Output of a DFT surrogate for materials that may not exist (not calculations).

NaTe2O [Pmm2] was studied in ML-r2SCAN+rVV10, where its atomisation energy per atom including spin-orbit effects equals 2.91 eV/atom.
Within ML-r2SCAN, ScNiAl5 [P4/mmm] is found to have a (ρλ)_max (worst transport axis) of 26.0 ×10⁻¹⁶ Ω m².
Li2Sn2S3 [C2/c] was studied in ML-HSE06, where its cell volume per atom equals 23.0 Å^3/atom.
AlAs(110) with a TaN(10-10) [P-6m2] overlayer was studied in ML-r2SCAN+rVV10 with HSE06 band edges (remark: this method failed a lab check), where its φBp equals 1.05 eV.